Surrogate-model predictions

3C-carborundum (space group F-43m), H<sub>i</sub>–Cl<sub>i</sub> center
functional: estimated HSE06
remark: shallow levels aren't counted
(+2/0) defect level above the top of the valence band: 1.07 eV

2H-moly disulfide, Al<sub>Mo</sub>–Al<sub>Mo</sub> center
functional: ML-estimated HSE06
remark: shallow levels aren't counted
(-2/-3) defect level above the top of the valence band: 0.84 eV

ordered Hf<sub>0.5</sub>Zr<sub>0.5</sub>O<sub>2</sub> (space group Pc), Sb<sub>Hf</sub>–Cd<sub>Hf</sub> center, an ordered alloy
functional: surrogate HSE06
complex binding energy (Cd<sub>Hf</sub><sup>•</sup> + Sb<sub>Hf</sub><sup>•</sup> -> (Cd<sub>Hf</sub>-Sb<sub>Hf</sub>)<sup>••</sup>, isolated defects minus complex): 0.12 eV

alpha-aluminum(III) oxide, Sr<sub>Al</sub>–F<sub>O</sub> center
functional: ML-predicted HSE06
remark: shallow levels aren't counted
(0/-2) defect level below the bottom of the conduction band: 0.51 eV

C (space group Fd-3m), Be on C's site next to Ga on C's site
functional: estimated HSE06
complex binding energy (Be<sub>C</sub>′ + Ga<sub>C</sub>′ -> (Be<sub>C</sub>-Ga<sub>C</sub>)′′, isolated defects minus complex): 0.01 eV

calcium difluoride (space group Fm-3m), N<sub>F</sub>–Ge<sub>Ca</sub> center
functional: estimated HSE06
remark: shallow levels aren't counted
(-2/-4) defect level above the top of the valence band: 8.81 eV

α-gallium mononitride, complex of interstitial vanadium and a substitutional Ta impurity at the Ga site
functional: ML-estimated HSE06
remark: shallow levels aren't counted
(+1/0) defect level above the top of the valence band: 2.91 eV

SiO2 (space group P3221), Zr migration by the interstitial mechanism, α-quartz, charge +4
functional: ML-estimated r2SCAN
migration barrier: 1.03 eV